Predictions of a model fitted to DFT for materials that may not exist (not first-principles results)

When R32 Ni3Se2(10-11) on Pnma GeSe(100) is calculated with ML-r2SCAN+rVV10 (remark: this method failed a lab check), the work of separation W_sep is 0.54 J/m².
We ran ML-r2SCAN+rVV10 on cubic TiPtGe (110) on chalcopyrite CuBS2 (101) (remark: this method failed a lab check) and found that its work of separation W_sep is 1.98 J/m².
When λ-LaBO3 (011) on rhombohedral NaRhO2 (0001) is calculated with ML-r2SCAN+rVV10 (remark: this method failed a lab check), the work of separation W_sep is 1.57 J/m².
When Fm-3m PbS(100) on F-43m SiGe(110) is calculated with ML-r2SCAN+rVV10 (remark: this method failed a lab check), the work of separation W_sep is 0.91 J/m².
When β-PbF2 (110) on rhombohedral ZnSnF6 (01-12) is calculated with ML-r2SCAN+rVV10 (remark: this method failed a lab check), the work of separation W_sep is 0.25 J/m².
When cubic BaF2 (111) on zircon-type HfSiO4 (100) is calculated with ML-r2SCAN+rVV10 (remark: this method failed a lab check), the work of separation W_sep is 1.10 J/m².
When α-Pt2Si (101) on cubic Co2MnGa (110) is calculated with ML-r2SCAN+rVV10 (remark: this method failed a lab check), the work of separation W_sep is 3.31 J/m².
We ran ML-r2SCAN+rVV10 on Fm-3m LaMg3(110) on Fm-3m ScB12(110) (remark: this method failed a lab check) and found that its work of separation W_sep is 3.17 J/m².